{"formula": "Tc2Al3Be6Rb3O9F18", "sg": "P-3m1, trigonal", "xc": "ML-r2SCAN", "vibrational free energy (100 K) [meV/atom]": 75}